Machine-learning estimates, not calculations

We ran ML-estimated HSE06 on the C_Hf-N_O pair in Hf0.5Zr0.5O2 in hafnia's polar orthorhombic form, with Hf and Zr in alternate (001) planes (remark: shallow levels aren't counted) and found that its transition level for +5/+4 relative to the VBM is 1.4 eV.

We ran ML-predicted HSE06 on a single N atom replacing O in the first coordination shell of Ta on the Al sublattice in α-Al2O3 and found that its binding energy of the neutral pair is 4.08 eV.